ML-r²SCAN gives orthorhombic Sc3Al4Si4 (space group Immm) a plasma energy of 4.13 eV.

ML-r²SCAN gives monoclinic CaMg5Ni6 (space group P2/m) a plasma energy of 4.46 eV.

ML-r²SCAN gives orthorhombic LiMgTi4N6 (space group Pmmm) a ħω_p (r²SCAN) of 3.52 eV.

ML-r²SCAN predicts that monoclinic Ga4Fe13Ir5F7 (space group P2/c) has a plasma energy of 1.78 eV.